- amorphous Si51Pd42Y7 oxide: ML-HSE06 (remark: a learned potential made the glass) estimated gap with tail states 4.03 eV
- a-La₀.₇₅Si₀.₂₅O₁.₆₂₅: ML-r²SCAN (remark: a learned potential made the glass) estimated gap with tail states 4.16 eV
- a-Ga₉Si₁₁Te₈₀: ML-r2SCAN+D3 (remark: a learned potential made the glass) estimated gap without tail states 1.00 eV
- amorphous Al68Mg32 oxynitride with 36% N: ML-r²SCAN (remark: a learned potential made the glass) estimated gap with tail states 2.65 eV
- amorphous Al54La26Si20 oxide: ML-HSE06 (remark: a learned potential made the glass) estimated gap with tail states 5.48 eV
- a-Ge₂₄Se₃₅Si₇Te₃₄: ML-HSE06 (remark: a learned potential made the glass) estimated gap without tail states 1.67 eV
- a-Al₀.₄₁La₀.₃₇Si₀.₂₂O₁.₆₁: ML-HSE06 (remark: a learned potential made the glass) estimated gap with tail states 5.48 eV
- amorphous Al oxynitride with 16% N: ML-HSE06 (remark: a learned potential made the glass) estimated gap with tail states 4.22 eV